Estimated by a model fitted to DFT

## o-HfO2 (Pca21), nearest-neighbour pair of S on the O sublattice and one H atom in an interstitial position
ML-estimated HSE06 results
remark: shallow levels aren't counted
position of the +7/+5 level above the VBM: 0.78 eV

## α-Al2O3, nearest-neighbor pair of Ta at an Al site and C replacing an O atom
surrogate HSE06 results
stabilization energy of the pair in C_O(-2) + Ta_Al(-2) → C_O–Ta_Al(-4): -0.19 eV

## 4H-SiC (P63mc), Mg_Si-Pt_C complex
ML-estimated HSE06 results
pair binding energy at total charge +2: 3.32 eV